At the ML-r2SCAN+rVV10 level, BaRa4S5 (Immm) shows a hole effective mass mp* of 1.1 m₀.

At the ML-r2SCAN+rVV10 level, ordered FrI0.5Cl0.5 (R-3m, No. 166) shows a hole effective mass mp* of 4 m₀.

According to ML-r2SCAN+rVV10, C15H14ClI (Cc, No. 9) has a hole effective mass mp* of 8 m₀.

According to ML-r2SCAN+rVV10, FrCaYCl6 (P312) has a hole effective mass mp* of 6 m₀.

At the ML-r2SCAN+rVV10 level, barium strontium tin phosphide (Ba2Sr3Sn5P10) (P3, No. 143) shows a hole effective mass mp* of 0.8 m₀.

According to ML-r²SCAN, francium ruthenium fluoride (FrRuF6) (R-3m, No. 166) has a hole effective mass mp* of 23 m₀.

At the ML-HSE06 + SOC level, Lu3Mg2CrS8 (P4/nbm) shows a hole effective mass mp* of 1.3 m₀.

At the ML-r²SCAN level, Ca9Ge3O2 (Aea2, No. 41) shows a hole effective mass mp* of 0.6 m₀.

According to ML-r²SCAN, zinc indium gallium oxide (Zn3InGaO6) (R3m, No. 160) has a hole effective mass mp* of 2.6 m₀.

At the ML-r2SCAN+rVV10 level, SrPdCl6 (R-3m) shows a hole effective mass mp* of 1.8 m₀.

According to ML-r²SCAN, BTaO4 (P2/c, No. 13) has a hole effective mass mp* of 2.2 m₀.

At the ML-r²SCAN level, CsAc(SeO4)2 (P2_1/m, No. 11) shows a hole effective mass mp* of 9 m₀.

At the ML-r²SCAN level, Sb3O(PO4)3 (P2_1/m, No. 11) shows a hole effective mass mp* of 2.1 m₀.

At the ML-r2SCAN+rVV10, averaged at 300 K level, MgI2 (magnesium iodide) (P-3m1, No. 164) shows a ⟨mh*⟩ of 1.2 m₀.

According to ML-r²SCAN, weberite Na2MgInF7 has a hole effective mass mp* of 12 m₀.

At the ML-r2SCAN+rVV10 level, calcium lead iodide (Ca2PbI6) (P-31m, No. 162) shows a hole effective mass mp* of 1.1 m₀.

According to ML-r2SCAN+rVV10, V4H25C22NO8 (P-1, No. 2) has a hole effective mass mp* of 20 m₀.

At the ML-r2SCAN+rVV10 level, CsSnBrCl2 (C2/m, No. 12) shows a hole effective mass mp* of 0.5 m₀.

According to ML-r2SCAN+rVV10, averaged at 300 K, CaZrO3 (R3m) has a ⟨mh*⟩ of 2.0 m₀.

According to ML-r2SCAN+U, manganese iron cobalt fluoride (Mn2Fe3Co4F18) (C2, No. 5) has a hole effective mass mp* of 39 m₀.

According to ML-r2SCAN+rVV10, sodium strontium scandium chloride (NaSrScCl6) (P-31c, No. 163) has a hole effective mass mp* of 5 m₀.

According to ML-r2SCAN+rVV10, Si24H38N8O8 (P-1) has a hole effective mass mp* of 5 m₀.

At the ML-r2SCAN+rVV10, averaged at 300 K level, Dy3NiO2(BH4)2Br4F (Pm, No. 6) shows a ⟨mh*⟩ of 1.8 m₀.

At the ML-r2SCAN+rVV10 level, rubidium lead thorium sulfide (Rb2PbThS4) (P2/m, No. 10) shows a hole effective mass mp* of 0.7 m₀.

At the ML-r²SCAN level, Ga3Al2P3S3 (Pmm2, No. 25) shows a hole effective mass mp* of 0.8 m₀.

At the ML-r2SCAN+U+rVV10 level, potassium sodium manganese chloride (K2NaMnCl6) (I4/m, No. 87) shows a hole effective mass mp* of 3 m₀.

According to ML-r2SCAN+U, GeBPO5 (Pmmn, No. 59) has a hole effective mass mp* of 1.9 m₀.

According to ML-r²SCAN, Ga16MoSi15O48 (P312, No. 149) has a hole effective mass mp* of 14 m₀.

According to ML-r2SCAN+rVV10, Ga(NH3)(NH2)F2 (P2_1/c, No. 14) has a hole effective mass mp* of 3 m₀.

At the ML-r²SCAN level, Al7GaAg8O24 (Ama2) shows a hole effective mass mp* of 5 m₀.

According to ML-r2SCAN+U, Sr2Ge2O5 (Cmmm) has a hole effective mass mp* of 1.0 m₀.

According to ML-r²SCAN, ZrV2O7 (zirconium vanadate) (P-1, No. 2) has a hole effective mass mp* of 7 m₀.